# Estimates from a network trained on simulations (not calculations)

Calculations on Cs$_{3}$YP$_{2}$O$_{6}$ (P-3m1, No. 164) with ML-r2SCAN meta-GGA yield a hole mass of 1.3 m_e.

With ML-r2SCAN+rVV10, we obtain for Cs$_{2}$BeGeTe$_{4}$ (C2/c, No. 15) a hole mass of 0.8 m_e.

Calculations on zinc tin trioxide (R3c, No. 161) with ML-r2SCAN meta-GGA yield a hole mass of 3.2 m_e.

With ML-r2SCAN meta-GGA, we obtain for CuVF$_{6}$ (R-3, No. 148) a hole mass of 5 m_e.

With ML-r2SCAN meta-GGA, we obtain for AcV$_{3}$O$_{9}$ (P2$_{1}$/m, No. 11) a hole mass of 6 m_e.

With ML-r2SCAN+U+rVV10, we obtain for VO(SeO$_{4}$)·6H$_{2}$O (P-1, No. 2) a hole mass of 25 m_e.

Calculations on Be$_{3}$S$_{2}$Se (Cc, No. 9) with ML-r2SCAN+rVV10 yield a hole mass of 0.7 m_e.

With ML-r2SCAN meta-GGA, we obtain for SrZn6Ag2Sb6P2O13 (R3m) a hole mass of 1.7 m_e.

With ML-r2SCAN+U+rVV10, we obtain for NpHgMoBr$_{9}$ (Fdd2, No. 43) a hole mass of 6 m_e.

Calculations on CdMn$_{4}$O$_{8}$ (R-3m, No. 166) with ML-r2SCAN+U yield a hole mass of 1.9 m_e.

Calculations on lithium hexafluorostannate (P4$_{2}$/mnm, No. 136) with ML-r2SCAN meta-GGA yield a hole mass of 4 m_e.

Calculations on Sr$_{4}$Mn$_{8}$Te$_{6}$H$_{3}$Br$_{9}$ (P2$_{1}$/m, No. 11) with ML-r2SCAN+rVV10 yield a hole mass of 1.8 m_e.

With ML-r2SCAN+rVV10, we obtain for Gd2H2I3Cl (P3m1) a hole mass of 1.4 m_e.

Calculations on Lu2BeCuSiO7 (P-421m) with ML-r2SCAN+rVV10 yield a hole mass of 8 m_e.

With ML-r2SCAN+rVV10, we obtain for C$_{24}$H$_{44}$N$_{2}$O$_{4}$ (P-1, No. 2) a hole mass of 14 m_e.

With ML-r2SCAN+rVV10, we obtain for C$_{24}$H$_{12}$Br$_{4}$O$_{8}$S$_{8}$ (C2/m, No. 12) a hole mass of 3 m_e.

With ML-r2SCAN meta-GGA, we obtain for Ba8Sr3CaWO21 (R-3) a hole mass of 7 m_e.

Calculations on Cs$_{2}$H$_{6}$C$_{5}$Se$_{3}$S$_{4}$ (Pc, No. 7) with ML-r2SCAN+rVV10 yield a hole mass of 4 m_e.

Calculations on BaSr4Mg4N6 (R-3) with ML-r2SCAN+rVV10 yield a hole mass of 1.9 m_e.

Calculations on Na$_{4}$UO$_{5}$ (I4/m, No. 87) with ML-r2SCAN meta-GGA yield a hole mass of 5 m_e.

Calculations on SrHfTeO$_{6}$ (P-31c, No. 163) with ML-r2SCAN meta-GGA yield a hole mass of 6 m_e.

Calculations on PtBeCeO6 (C2/c) with ML-r2SCAN meta-GGA yield a hole mass of 4 m_e.

Calculations on ZnYGaO$_{4}$ (P3$_{1}$, No. 144) with ML-r2SCAN meta-GGA yield a hole mass of 6 m_e.

With ML-r2SCAN+rVV10, we obtain for Cs$_{3}$RbNi$_{2}$Bi$_{2}$ (Pm, No. 6) a hole mass of 3.1 m_e.

With ML-r2SCAN+U, we obtain for Ca$_{8}$ZnFe$_{6}$SnSi$_{16}$O$_{48}$ (C2, No. 5) a hole mass of 42 m_e.

With ML-r2SCAN+U, we obtain for SrZnTeO$_{5}$ (C2/c, No. 15) a hole mass of 3.1 m_e.

Calculations on Y$_{17}$FeMo$_{6}$O$_{36}$ (P1, No. 1) with ML-r2SCAN+U yield a hole mass of 17 m_e.

With ML-r2SCAN+rVV10, we obtain for BaCe2Si2S8 (Cc) a hole mass of 40 m_e.

Calculations on Pb32H34P2O2Te2 (P-1) with ML-r2SCAN+rVV10 yield a hole mass of 0.7 m_e.

Calculations on Ba2Zr3S8 (R-3) with ML-r2SCAN meta-GGA yield a hole mass of 1.3 m_e.

Calculations on Rb$_{2}$CuTaS$_{4}$ (Fddd, No. 70) with ML-r2SCAN+rVV10 yield a hole mass of 2.8 m_e.

Calculations on Na$_{3}$Y(PO$_{4}$)$_{2}$ (C2/m, No. 12) with ML-r2SCAN meta-GGA yield a hole mass of 4 m_e.